Estimated by a model fitted to DFT

crystalline InGaZnO4, with Ga and Zn ordered in rows, Sn on the Zn site beside Re on the Ga site by ML-predicted HSE06 → binding energy for E_F pinned at the conduction band's bottom 0.2 eV
α-Al2O3 in R-3c, nearest-neighbour pair of O at a site normally held by Al and C on the Al sublattice by ML-predicted HSE06 → pair binding energy at total charge -3 3.3 eV
monoclinic ZrO2 in P21/c, As on Zr's site next to Ge on Zr's site by ML-predicted HSE06 → energy gain upon As_Zr(-3) + Ge_Zr(-2) → As_Zr–Ge_Zr(-5) -0.5 eV
bixbyite In2O3 in Ia-3, Ni atom at an interstitial site beside substitutional Ca on the In sublattice by ML-HSE06 → binding energy with pair and constituents neutral 2.61 eV
diamond cubic Si in Fd-3m, Zn_Si-Fe_i pair by ML-HSE06 → binding energy with the Fermi level at the conduction band's bottom 0.88 eV
4H-SiC, lithium on the silicon site next to magnesium on the silicon site by surrogate HSE06 → energy gain upon Li_Si(-3) + Mg_Si(-2) → Li_Si–Mg_Si(-5) -2.56 eV
beta-Si3N4 in P63/m, Fe interstitial with one C atom in place of a host N atom as its nearest neighbour by surrogate HSE06 → equilibrium binding energy at the valence band's top 0.47 eV
Si2N2O in Cmc21, K on Si's site next to interstitial K by ML-predicted HSE06 → fixed-charge binding energy for K_Si(-3) + K_i(+1) → K_Si–K_i(-2) 2.81 eV
rhombohedral perovskite LaAlO3, calcium in place of one lanthanum atom next to silicon in place of one lanthanum atom by ML-estimated HSE06 → pair binding energy for a Fermi level at the conduction band's bottom 0.02 eV
SiGe, ordered as zinc blende (the real alloy is random), 1NN complex of the As_Si substitutional defect with Sr occupying one Si site by ML-HSE06 → binding energy (attraction positive) for As_Si(+1) + Sr_Si(0) → As_Si–Sr_Si(+1) 0.22 eV
HfO2 in Pca21, W on the Hf sublattice with an extra Li atom between lattice sites as its nearest neighbour by estimated HSE06 → binding energy of the pair in charge state -2 1.24 eV
wurtzite GaN, Y on Ga's site next to a vacancy of Ga by ML-HSE06 → association energy for Y_Ga(0) + v_Ga(0) → Y_Ga–v_Ga(0) 0.57 eV